Task: estimate the ML-r2SCAN+U result for F6FeS in R-3, No. 148.
Answer: log moment slope with log volume -0.03

Task: estimate the ML-r2SCAN+U result for Ba4Cr2MoO12W in R-3m, No. 166.
Answer: log moment slope with log volume 0.35

Task: estimate the ML-r2SCAN+U result for Ce2FeO6Pd in C2/m, No. 12.
Answer: log moment slope with log volume 0.16

Task: estimate the ML-r2SCAN result for AgCTiV in P63mc, No. 186.
Answer: log moment slope with log volume 7.13

Task: estimate the ML-r2SCAN+U result for Mo3O16P3 in P-1, No. 2.
Answer: log moment slope with log volume 0.06

Q: What does ML-r2SCAN+U give for IrMnO6Rh in P-31c, No. 163?
A: The log moment slope with log volume is 1.03.

Q: What does ML-r2SCAN+rVV10 give for Mo2WO9 in C2/m?
A: The log moment slope with log volume is 0.29.